Y vacancy hopping in Y2O3 [R3] (ion charge: 3, path: the easiest) was studied in ML-r²SCAN on a learned potential's paths, where its migration energy equals 2.33 eV.

Within an ML model of a dielectric-dependent hybrid+SOC, the AgTaO3–KNbO3 heterointerface (substrate: LaGaO3(001)) (remark: this method failed a lab check) is found to have a band offset VBM(AgTaO3) − VBM(KNbO3) of 0.62 eV.

the β-(AlxGa1−x)2O3 (x = 0.375)–β-Al0.5In0.25Ga1.25O3 heterointerface (substrate: β-In0.25Ga1.75O3(010)) was studied in an ML model of a dielectric-dependent hybrid+SOC (remark: this method failed a lab check), where its band offset VBM(β-Al0.75Ga1.25O3) − VBM(β-Al0.5In0.25Ga1.25O3) equals -0.05 eV.

Within ML-DFT (r2SCAN), Y3Au4 [R-3] is found to have an intraband plasma frequency of 2.89 eV.

Zr2Rh on diamond(111) was studied in ML-DFT (r2SCAN), where its interfacial energy equals 2.43 J/m^2.

I on the Se site (I_{Se}) in Mg4HgSe5 [R3m] was studied in an ML model of the study of a defect (r²SCAN+rVV10, against HSE06's band edges) (remark: further charges may be stable), where its defect formation energy E_f (EF at midgap, most favorable chemical potentials) equals 0.61 eV.

Within ML-HSE06+SOC, the InAs1−xPx (x = 0.25)–In0.8125Al0.125Ga0.0625As0.75Sb0.25 heterointerface (substrate: InAs(001)) (remark: this method failed a lab check) is found to have a band offset VBM(InAs0.75P0.25) − VBM(In0.8125Al0.125Ga0.0625As0.75Sb0.25) of -0.25 eV.

amorphous Lu0.9Ta0.1O1.6 on 4H-SiC was studied in ML-r²SCAN with hybrid band edges (remark: a learned potential made the glass; this method failed a lab check), where its conduction band discontinuity (barrier for electrons) equals 0.20 eV.

The Al–B antisite pair in K2AlBSe4 [P1] (charge: 0) was studied in ML-DFT (r2SCAN), where its formation energy of a pair of neighbouring anti-site defects equals 0.37 eV.

Within ML-hybrid DFT (HSE06), CaCoCl5 [P21/c] is found to have a predicted energy gap of 2.38 eV.

the ZnTe (001)–MoIr interface was studied in ML-DFT (r2SCAN), where its interfacial energy equals 1.56 J/m^2.

ReRuAlSi2 [I4mm] was studied in ML-DFT-PBEsol, where its shear elastic modulus equals 147 GPa.